Surrogate-model predictions

* monoclinic ZrO2 [P21/c], F on O's site next to Lu on Zr's site: estimated HSE06 (remark: shallow levels aren't counted) transition level above valence band (+1/0) 0.27 eV
* GaN, complex formed by a Li-for-Ga substitution and an interstitial vanadium atom: ML-HSE06 (remark: shallow levels aren't counted) transition level above valence band (+2/+1) 0.33 eV